Estimates, from a fitted model

Columns: ML-estimated high-frequency dielectric constant; ML-estimated melting point [K]; ML-estimated thermal conductivity [W/(m K)]
As7.2P0.8S8.1, 6.5 588 1.23
Tb2V2O7, 5.7 2170 2.36
Cd3Sc2Se6O18, 3.6 1083 1.56
CdLiSb, 13 966 3.12
Eu2Te5O13, 4.5 1135 1.90
GeC, 7.3 2030 536
HgAg2S2O6, 3.9 695 0.72
LiC3, 4.5 1211 23.9
CaGd2SnO6, 4.0 2416 2.82
AuYO3, 4.9 1747 4.99
Ti3N4, 13 2238 7.1
GaSm3SrO7, 4.0 2134 1.79
ZnBr3F11, 2.6 347 1.04
NbAgGeO5, 4.4 1322 1.40
Ir0.98I0.02S1.9, 14 1645 14.5
Cu0.01Sc0.99F3, 1.9 1799 8.4